Machine-learning estimates for materials that may not exist (not first-principles results).

[ML-HSE06 + spin-orbit coupling] InGaAs (In content 81.25%)/HgMgSe (Hg content 31.25%) heterostructure grown on In0.25Al0.75Sb(001): predicted second layer's gap = 1.4 eV
[ML-HSE06 + spin-orbit coupling] Al0.625Ga0.375As0.375P0.625/In0.875Ga0.125As0.5625Sb0.4375 heterostructure grown on AlAs0.66Sb0.34(110): predicted second layer's gap = 0.14 eV
[ML-HSE06 + spin-orbit coupling] Al0.5625Ga0.4375N/In0.125Al0.875N on Al0.375Ga0.625N(0001): predicted second layer's gap = 4.4 eV
[ML-HSE06 + spin-orbit coupling] In0.1875Al0.5Ga0.3125Sb/AlSb on InP(110): predicted second layer's gap = 1.0 eV
[ML-HSE06 + spin-orbit coupling] SiGe (Ge content 96.875%)/Si0.21875Ge0.65625Sn0.125 heterostructure grown on GaAs(110): predicted second layer's gap = 0.56 eV
[ML-HSE06 + spin-orbit coupling] In0.75Al0.0625Ga0.1875As/Zn0.5Mg0.5Se on InP(001): predicted second layer's gap = 2.7 eV
[ML-HSE06 + spin-orbit coupling] Al0.375Ga0.625Sb/Al0.5625Ga0.4375As on GaAs(001): predicted second layer's gap = 2.0 eV
[ML-HSE06 + spin-orbit coupling] InGaAs (In content 75%)/In0.625Ga0.375As0.8125Sb0.1875 heterostructure grown on InP(001): predicted second layer's gap = 0.28 eV